Read every value below as a machine-learned estimate of what the stated method would give, not as a calculation or measurement. Some random noise has been added.

In the estimated r2SCAN description of the Mn interstitial sitting between the Sc3Si5 film and the Si(001) surface (remark: an idealized interface), the interface segregation energy (lowest-energy interface site minus semiconductor bulk site) is about -1.8 eV.
For reference, the estimated r2SCAN best-site segregation energy for the TiCu2Al (relaxed from COD 1541231)/SiGe(110) heterointerface hosting Cu at an interstitial site (remark: an idealized interface) is -2.24 eV.
In this work, the energy of segregation (dopant at the optimal interface site minus dopant in the semiconductor) for an interface between Au (fcc) and Si(111) containing a substitutional N atom (remark: an idealized interface) at the estimated r2SCAN level is about -1.90 eV.
Here the bulk-to-interface transfer energy (dopant energy at the best interface site minus that in the semiconductor) for one Al atom in an interstitial position at the interface between YAs and SiGe(001) (remark: an idealized interface) is given by estimated r2SCAN as about -1.94 eV.
For a single Na interstitial at the plane of contact between VPt2 (relaxed from COD 1538092) and Si(110) (remark: an idealized interface), we find the estimated r2SCAN dopant segregation energy to be -2.43 eV.
Estimated r2SCAN puts the energy of segregation (dopant at the optimal interface site minus dopant in the semiconductor) for a single Be atom replacing Si sitting between the PdGa5 film and the Si(001) surface (remark: an idealized interface) at about -1.42 eV.
The best-site segregation energy obtained with estimated r2SCAN for the Fe interstitial sitting between the ZrGe film and the Ge(001) surface (remark: an idealized interface) is -3.3 eV.
System: a single B interstitial at the interface of Ge(001) with an overlayer of Li (bcc) (remark: an idealized interface); functional: estimated r2SCAN; dopant segregation energy (best interface site relative to the semiconductor interior, negative if the interface is preferred): about -3.0 eV.
Going by estimated r2SCAN, the best-site segregation energy (interface minus semiconductor interior) for one W atom in an interstitial position at the interface between Ti and Si(001) (remark: an idealized interface) should be about -3.38 eV.
The predicted segregation energy (final minus initial energy as the dopant leaves the semiconductor interior for the best interface site) for an extra Zr atom between lattice sites at the interface of amorphous Lu0.8Nb0.2O1.7 on Ge(001) (remark: an idealized interface; a learned potential made the glass), using estimated r2SCAN, is -4.73 eV.
For interstitial Pd in the interfacial region of amorphous ScTaO4/SiGe(001) (remark: an idealized interface; a learned potential made the glass), estimated r2SCAN gives the interface segregation energy (referenced to the dopant inside the semiconductor, negative if the best interface site attracts it) as -1.8 eV.
Note that the estimated r2SCAN bulk-to-interface segregation energy for interstitial Pt at an interface site in the V3Si (A15)/Si(110) stack (remark: an idealized interface) is about -3.0 eV.
Method: estimated r2SCAN; property: segregation energy (best interface site versus semiconductor bulk, negative values favour pile-up); structure: a single Mg atom replacing Si at the interface of Si(001) with an overlayer of Be5Au (relaxed from COD 1510596) (remark: an idealized interface); value: -2.5 eV.
Estimated r2SCAN best-site segregation energy for interstitial Cr at the boundary between Si(111) and a film of TiCr2 (remark: an idealized interface): -2.3 eV.
The estimated r2SCAN result for the dopant segregation energy of In at a site normally held by Si at the Sc5Si3/SiGe(001) interface (remark: an idealized interface) is about -1.4 eV.
In estimated r2SCAN, the interface segregation energy (lowest-energy interface site minus semiconductor bulk site) associated with Ti at an interstitial site at the interface of amorphous Sc0.6La0.4O1.5 on Si(001) (remark: an idealized interface; a learned potential made the glass) is -1.8 eV.
